Task: estimate the ML-DFT (r2SCAN) result for La6Mg2FeCo in R3m.
Answer: ε2^inter(2 eV) 15.9

Q: What does ML-DFT (r2SCAN) give for LaCo2TaN in Cmcm?
A: The ε2^inter(2 eV) is 23.2.

Task: estimate the ML-DFT (r2SCAN) result for GdFeNiCu in R3m.
Answer: ε2^inter(2 eV) 20.0

Task: estimate the ML-r2SCAN+rVV10 result for the In-Al-Sn compound In4AlSn3 in I4/mcm.
Answer: ε2^inter(2 eV) 25.5

Task: estimate the ML-DFT (r2SCAN) result for Zn3In6Cu7Sn6Au14 in I4/mmm.
Answer: ε2^inter(2 eV) 14.3

Task: estimate the ML-DFT (r2SCAN) result for lanthanum iridium palladium silicide (La2IrPdSi4) in Amm2.
Answer: ε2^inter(2 eV) 14.3

Q: What does ML-DFT (r2SCAN) give for scandium niobium selenide (ScNbSe2) in Imm2?
A: The ε2^inter(2 eV) is 13.8.

Q: What does ML-DFT (r2SCAN) give for Ba2Ni2Al in Immm?
A: The ε2^inter(2 eV) is 15.1.

Task: estimate the ML-DFT (r2SCAN) result for Cr7FeAs9P2 in P-3m1.
Answer: ε2^inter(2 eV) 18.9

Task: estimate the ML-DFT (r2SCAN) result for the Li-Ni-Ga compound LiNiGa5 in P4/mmm.
Answer: ε2^inter(2 eV) 30.2

Q: What does ML-DFT (r2SCAN) give for GaNi2PdPt in P21/m?
A: The ε2^inter(2 eV) is 20.2.

Task: estimate the ML-DFT (r2SCAN) result for the Cd-In compound Cd7In3 in C2/m.
Answer: ε2^inter(2 eV) 16.7